Crystal	Symmetry	Theory	High-frequency relative permittivity
CaBiCuS3	P21	ML-r2SCAN	8.6
La3InO6	P21/c	ML-HSE06	4.13
Sc3CoO6	Cmc21	ML-HSE06, on the structure from r²SCAN	4.63
K2Ga2GeS6	Fdd2	ML-r2SCAN	4.03
Rb2Ag4S3	C2/m	ML-HSE06	5.72
Ba2CrH7	C2/c	ML-r2SCAN	3.99
LaOF	P4/nmm	ML-HSE06	3.26
mazorite (Ba3P2O8)	-	ML-r²SCANh	3.02